These calculated values have been blurred a little, so none is exact.

Here the per-defect segregation energy for a Σ11(113) Mo grain boundary with S segregated to interstitial site 1 is given by approximate r2SCAN as -2.74 eV.
Result for a Σ11(113) grain boundary in Rh with N in hole 1, in a 2-fold cell, approximate r2SCAN level, per-defect segregation energy: about -0.8 eV.
The approximate r²SCAN (Ansatz, on a learned potential's structure, mesh ang: 24, spin orbit: True) result for the per-defect segregation energy of the O-doped W Σ5(310) GB (interstitial site 1) is about -3.7 eV.
Note that the approximate r²SCAN (Ansatz, on a learned potential's structure, mesh ang: 32) per-defect segregation energy for the rhodium Σ19(331) boundary with N incorporated interstitially at position no. 1 is about -0.69 eV.
For the per-defect segregation energy for a Σ3 twist (110) grain boundary in Mo with N in hole 2, the approximate r2SCAN value is about -1.3 eV.
Here the per-defect segregation energy for a (10-12) grain boundary in Ru with its tight atom taken out, in a 3-fold cell is given by approximate LDA (VASP, on a learned potential's structure) as -1.32 eV.
Approximate r²SCAN (VASP, on a learned potential's structure, cutoff ev: 450, mesh ang: 32) predicts the per-defect segregation energy for the Cu Σ13(510) grain boundary (structure 2) with a vacancy at the tight site to be -1.03 eV.
When a Σ13(510) grain boundary in copper with one carbon atom occupying interstice 1 and another replacing the host atom at the expanded site is treated with approximate r²SCAN (Ansatz, relaxing), the per-defect segregation energy is -1.1 eV.
Within the approximate r²SCAN (Ansatz, on a learned potential's structure, coarse mesh) approximation, the per-defect segregation energy for the Σ3 twist (110) copper grain boundary with a single Cu vacancy at the expanded site takes the value about -0.13 eV.
At the approximate LDA (VASP, on a learned potential's structure) level, the per-defect segregation energy for a Σ17(223) grain boundary in Cu with S for its roomy atom is about 0.16 eV.
The short answer is that the approximate r2SCAN per-defect segregation energy for a (11-21) GB in Ru with O and S interstitials at sites 1 and 2 respectively is 0.02 eV.
